Surrogate-model predictions

monoclinic HfO2, La-on-Hf substitution in the first coordination shell of Si substituting for O / ML-predicted HSE06 (remark: shallow levels aren't counted) / (+5/+3) level measured from the valence band maximum 2.23 eV
rock-salt MgO, diffusing B interstitials carrying total charge +1 / ML-predicted HSE06 / migration energy 1.88 eV